Predictions of a model fitted to DFT for possibly hypothetical materials.

ML-r²SCAN run on rhombohedral Bi₂C₃N₆ [#167], 300 K finished: coherence contribution to lattice thermal conductivity in percent = 26.6
ML-r2SCAN with HSE06's shift run on amorphous Ta₂O₅/La₂O₃-doped TeO₂ (12.1 mol% Ta₂O₅ and 2.9 mol% La₂O₃) (remark: a learned potential made the glass; this method failed a lab check) finished: n(633 nm) = 2.155
ML-r2SCAN+U run on Zn2Cr3Pd2F18 [P-1] finished: volume dependence of the magnetic moment, ∂ln m/∂ln V = 0.04
ML-r2SCAN+D4 run on tetragonal ordered Cu₃Ta₀.₅Nb₀.₅Te₄ [#115] finished: magnetic moment = 0.000 μ_B/atom
ML-r²SCAN run on hexagonal NiSnGePd [#191] finished: absolute DOS spin polarization at EF = 3.4 %
ML-r²SCAN run on orthorhombic RhLa₃O₇ [#63] finished: incompressibility K = 127 GPa
ML-r²SCAN run on hexagonal AgYGe [#186] finished: formation energy with SOC = -0.72 eV per atom
ML-r2SCAN, of the electrons alone, at long wavelengths run on FrCaI3 [Cmcm] finished: optical index n = 1.84
ML-r2SCAN+rVV10 run on tetragonal BiZn [#123] finished: single-crystal elastic constant C13 = 38 GPa
ML-r²SCAN run on Na24LuThSi5 [P3m1] finished: E_coh = 1.97 eV per atom
ML-r²SCAN run on tetragonal Rh₅Ru₃Mo₈Zr₆ [#87] finished: E_coh = 6.09 eV per atom
ML-r2SCAN+rVV10 run on rhombohedral Ce₂(C₃H₂O₆)₃·6H₂O [#155] finished: formation energy with SOC = -1.42 eV per atom
ML-r2SCAN+rVV10 run on UBr2Cl2 [C2/m] finished: energy distance to the next-lowest conduction band with the same spin orientation = 0.04 eV
ML-r²SCAN run on Sr2Ga4Ru4CN [Cc] finished: reflectance at 633 nm = 51.5 %
ML-r²SCAN run on rhombohedral UMnLi₂O₆ [#146] finished: volumetric mass density = 6.40 g/cm3
ML-r2SCAN, against HSE06's band edges run on Ba3Au3TaSi2O14 [P321], interstitial H finished: min(ET − EV, EC − ET) for the deepest defect level = 1.03 eV
ML-r²SCAN run on rhombohedral Nb₃LuP₆O₂₄ [#146] finished: c-axis hole effective mass = 12.8 mₑ
ML-r²SCAN run on In2O2(CN2) [P-3m1], at 300 K finished: lattice thermal diffusivity = 4.0 mm²/s
ML-r2SCAN+rVV10 shifted to the HSE06 gap run on monoclinic GeH₂F₂ [#4] finished: estimated onset energy in excess of the band gap Eg = 0.185 eV
ML-r²SCAN run on orthorhombic Ir₂RhFe₂Ca₂B₄ [#69] finished: E_coh (SOC) = 5.58 eV per atom
ML-r2SCAN+rVV10 and r2SCAN run on monoclinic GaAgTeS [#9] finished: centre of the most intense infrared absorption band = 338 cm⁻¹
ML-r²SCAN run on orthorhombic SnNi₂ [#57] finished: ωp,max = 4.47 eV
ML-r2SCAN with spin–orbit coupling run on monoclinic Ag₄Ge₂WO₉ [#9] finished: VB spin-splitting coefficient α = 0.1741 eV Å
ML-r²SCAN run on ZrHfWZn [P4mm] finished: optical absorption per unit volume of a small spherical particle in water between 700 and 1350 nm = 6.72 μm²/μm³